Estimated by a model fitted to DFT

[estimated r2SCAN] orthorhombic Si2N2O (space group Cmc2_1), migration of the Hf interstitial, net charge +4: migration barrier = 1.49 eV
[ML-estimated HSE06] SiC (space group P63mc), Ca migration by the interstitial mechanism, 4H, charge +2: migration barrier = 2.43 eV
[ML-predicted r2SCAN] zinc-blende GaSb (space group F-43m), migration of the Mn interstitial, singly positive: migration barrier = 0.39 eV
[ML-r2SCAN] zinc-blende ZnTe (space group F-43m), migration of the Al interstitial, singly positive: migration barrier = 1.03 eV
[ML-predicted r2SCAN] rock-salt TiC (space group Fm-3m), Cr–vacancy pair moving on the C sublattice: migration barrier = 4.57 eV
[surrogate r2SCAN] fluorite-type NiSi2 (space group Fm-3m), Ga–vacancy pair moving on the Ni sublattice: migration barrier = 3.42 eV
[ML-predicted r2SCAN] rock-salt TiN (space group Fm-3m), Si–vacancy pair moving on the N sublattice: migration barrier = 4 eV
[estimated r2SCAN] diamond-cubic Ge (space group Fd-3m), Cd–vacancy pair moving on the Ge sublattice, doubly positive: migration barrier = 1.02 eV
[ML-estimated HSE06] AlN (space group P63mc), Ta migration by the interstitial mechanism, wurtzite, charge +3: migration barrier = 1.93 eV
[ML-r2SCAN] ordered crystalline InGaZnO4 (space group P2/m), migration of the Re interstitial, doubly positive: migration barrier = 1.03 eV
[ML-estimated r2SCAN] In2O3 (space group Ia-3), Sn migration by the interstitial mechanism, bixbyite, charge +2: migration barrier = 1.29 eV
[ML-HSE06] α-quartz SiO2 (space group P3_221), migration of the Ge interstitial, net charge +4: migration barrier = 0.62 eV
[ML-predicted r2SCAN] zircon-type HfSiO4 (space group I4_1/amd), migration of the B interstitial, singly positive: migration barrier = 1.38 eV
[ML-estimated r2SCAN] HfO2 (space group P21/c), As migration by the interstitial mechanism, monoclinic, charge +1: migration barrier = 2.57 eV
[ML-predicted r2SCAN] InGaAs2 (space group P-4m2), Mn migration by the interstitial mechanism, ordered zinc-blende, charge +1: migration barrier = 0.43 eV
[surrogate HSE06] ZnS (space group F-43m), Mo migration by the interstitial mechanism, zinc-blende, charge +4: migration barrier = 1.51 eV
[ML-r2SCAN] zinc-blende CdTe (space group F-43m), Si–vacancy pair moving on the Cd sublattice, net charge 0: migration barrier = 1.98 eV
[estimated r2SCAN] ZnSe (space group F-43m), Sc migration by the vacancy mechanism, zinc-blende, on Zn's site, paired with a vacancy of Zn, charge -1: migration barrier = 1.46 eV
[estimated r2SCAN] TaC (space group Fm-3m), Ag migration by the vacancy mechanism, rock-salt, on Ta's site, paired with a vacancy of Ta: migration barrier = 4.42 eV
[surrogate r2SCAN] α-quartz GeO2 (space group P3_121), migration of the N interstitial, singly positive: migration barrier = 1.37 eV